Approximate values from a learned model for possibly hypothetical materials (not first-principles results).

| Crystal | Functional | Remark | Work of separation W_sep [J/m²] |
|---|---|---|---|
| V(110)/CoSi(110) (FeSi structure) interface | ML-r2SCAN+rVV10 | this method failed a lab check | 4.5 |
| Cr(110)/Sn-terminated CaSnO3(010) (orthorhombic perovskite structure) interface | ML-r2SCAN+rVV10 | this method failed a lab check | 3.2 |